Approximate values: calculated results with some random noise added.

Note on AlAs/AlxGa1−xAs (x = 0.875) on AlP0.6875Sb0.3125(001): electron barrier from the first layer into the second with approximate HSE06 with spin–orbit coupling is 0.0 eV.
According to approximate HSE06 with spin–orbit coupling, the electron barrier from the first layer into the second for InxAl1−xP (x = 0.625)/InxGa1−xP (x = 0.25) on GaAs(110) equals about 0.29 eV.
In this work, the electron barrier from the first layer into the second for In0.4375Ga0.5625As0.25P0.75/InxGa1−xAs (x = 0.3125) on InP(001) at the approximate HSE06 with spin–orbit coupling level is -0.4 eV.
Going by approximate HSE06 with spin–orbit coupling, the electron barrier from the first layer into the second for MgSe/Cd0.75Mg0.25S0.5625Se0.4375 on MgS0.5625Te0.4375(001) should be -1.2 eV.
Approximate HSE06 with spin–orbit coupling | In0.1875Al0.8125P/In0.125Ga0.875As on GaAs(001) | electron barrier from the first layer into the second | about -0.1 eV
With the approximate HSE06 with spin–orbit coupling functional, the electron barrier from the first layer into the second for InAs/InAs1−xPx (x = 0.375) on InAs(001) works out to 0.19 eV.
Note on InxAl1−xAs (x = 0.875)/AlxGa1−xSb (x = 0.4375) on InAs(001): electron barrier from the first layer into the second with approximate HSE06 with spin–orbit coupling is 1.0 eV.
Result for CdS1−xSex (x = 0.4375)/Hg0.6875Mg0.3125S0.6875Se0.3125 on InP(001), approximate HSE06 with spin–orbit coupling level, electron barrier from the first layer into the second: about -0.41 eV.
